| crystal | space group | case | functional | thermal-conductivity-weighted median phonon group velocity [km s⁻¹] |
|---|---|---|---|---|
| AgYO2 | R-3m | for T = 300 K | ML-r2SCAN | 3.21 |
| Na6Zn2(CO3)4(SeO4) | P1 | for T = 300 K | ML-r2SCAN | 2.43 |